Estimates for ideal, clean interfaces

{"formula": "Im-3m Cs(110) on P63/mmc PtSn(10-11)", "xc": "estimated r²SCAN+rVV10", "work of separation [J/m²]": 1.17}
{"formula": "cubic barium zirconate (100) with a tetragonal FeNi(100) overlayer", "xc": "estimated r²SCAN+rVV10", "remark": "this method failed a lab check: work of separation", "work of separation [J/m²]": 1.47}
{"formula": "orthorhombic AlInN2(110) [wurtzite (10-10)] with a tungsten(110) [Im-3m] overlayer", "xc": "estimated r²SCAN+rVV10", "remark": "this method failed a lab check: work of separation", "work of separation [J/m²]": 2.7}
{"formula": "cubic dysprosium dihydride (111) with a cubic ZrIr3(111) overlayer", "xc": "estimated r²SCAN+rVV10", "work of separation [J/m²]": 2.96}